Estimated by a model fitted to DFT

According to estimated hybrid DFT (HSE06), a pair made of K substituting for Al and Mo substituting for Al (KAl–MoAl) in wurtzite aluminum nitride (P6_3mc, #186) has a binding energy (positive if they attract) (K_Al(0) + Mo_Al(+2) → K_Al–Mo_Al(+2)) of 1.34 eV.
According to ML-predicted hybrid DFT (HSE06), Ga on O's site next to a vacancy of O in Si2N2O (Cmc21) has a binding energy (positive if they attract) (Ga_O(-2) + v_O(-1) → Ga_O–v_O(-3)) of 0.84 eV.